Estimates only: a machine-learned model predicted what each named method would give, and no value below is a calculation or measurement. Some random noise has been added.

The relaxed separation work for V(110) on Hf-ended SrHfO3(101) (orthorhombic perovskite structure) with 9.0 atoms/nm² of Ti trapped beneath the film (remark: not checked against measurements), according to ML-estimated r2SCAN, is about 2.0 J/m².
In this work, the interfacial work of separation (both surfaces relaxed, impurity retained by the one that binds it more strongly) for a film of Sn(100) on W-ended CuAl2-type W2B(001) with 1.2e15 atoms/cm² of Cl at the interface (remark: this method has passed no lab check, and failed one on pairs that react) at the ML-estimated r2SCAN+rVV10 level is 0.5 J/m².
ML-estimated HSE06 puts the pair binding energy for Cd substituting for Ge immediately neighbouring one Ca atom in place of a host Si atom in SiGe, ordered as zinc blende (the real alloy is random) (remark: all defects neutral) at 1.42 eV.
Turning to the first-neighbour pair formed by one Nb atom in place of a host Te atom and C substituting for Mo in monolayer MoTe2, the ML-estimated HSE06 association energy (energy released on pairing, with all species neutral) amounts to 3.1 eV.
The table lists the ML-estimated HSE06 neutral-pair binding energy (positive when the pair is more stable than its separate neutral parts) for the nearest-neighbour pair of Sb at a site normally held by O and the F_O substitutional defect in rutile TiO2 as 1.2 eV.
Based on ML-estimated r2SCAN, the segregation energy (dopant energy at the best interface site minus that inside the semiconductor) for a substitutional Te atom at the interface of Mo3P on Si(111) (remark: an idealized interface) is estimated at about -1.4 eV.
When an interface between Hf and Si(001) containing N at an interstitial site (remark: an idealized interface) is treated with ML-estimated r2SCAN, the interfacial segregation energy (energy at the preferred interface site, taking the semiconductor interior as zero) is -2.15 eV.
For the pair binding strength (energy by which the neutral pair lies below its separate neutral constituents) for the C-on-Ga substitution paired with a single Ru interstitial at nearest-neighbour distance in GaSb, the ML-estimated HSE06 value is 2.36 eV.
The ML-estimated r2SCAN functional places the interface segregation energy (referenced to the dopant inside the semiconductor, negative if the best interface site attracts it) for one Mo atom in an interstitial position at the interface of amorphous Ta0.9Nb0.1O2.5 on Si(001) (remark: an idealized interface; a learned potential made the glass) at -0.1 eV.
According to ML-estimated r2SCAN+rVV10, the film-substrate work of separation (including relaxation, with the impurity remaining on the surface where it is more stable) for the Cr(110)/N-ended tungsten carbide-type TaN(0001) interface with a sheet density of 4.0e14 N atoms per cm² (remark: this method has passed no lab check, and failed one on pairs that react) equals about 3.6 J/m².
[ML-estimated HSE06] The stepwise interstitial binding energy for C at an interstitial site held at a dopant-vacancy complex of composition SeV in germanium (remark: all defects neutral) is about 3.6 eV.
Within the ML-estimated HSE06 approximation, the pairwise binding energy for the Si_O substitutional defect in the first coordination shell of Zr occupying one Y site in Y2O3 (remark: all defects neutral) takes the value 2.6 eV.
Estimated relaxed separation work for Au(111) on NiGe(011) (MnP structure) with 4.7 B atoms per square nanometre trapped beneath the film (remark: this method has passed no lab check, and failed one on pairs that react) (ML-estimated r2SCAN+rVV10): about 1.80 J/m2.
In this work, the interfacial segregation energy (energy at the preferred interface site, taking the semiconductor interior as zero) for Eu on Ge(001) with one Ti atom in an interstitial position at the interface (remark: an idealized interface) at the ML-estimated r2SCAN level is -3.1 eV.
With the ML-estimated HSE06 functional, the neutral-pair binding energy (positive when the pair is more stable than its separate neutral parts) for the N interstitial and the Co-on-Si substitution on neighbouring sites in SiGe, ordered as zinc blende (the real alloy is random) works out to 1.7 eV.
What does ML-estimated HSE06 give for the complex binding energy (sum of the two neutral formation energies minus that of the neutral pair) of the 1NN complex of substitutional Te with a single O interstitial in Si (Fd-3m)? 0.4 eV.
The ML-estimated r2SCAN data give the bulk-to-interface segregation energy for interstitial Sc at the Ga (α-gallium)/Si(001) interface (remark: an idealized interface) as -2.8 eV.
For the neutral complex binding energy for Bi on the Ge sublattice immediately neighbouring substitutional Pd in Ge, the ML-estimated HSE06 value is 1.51 eV.
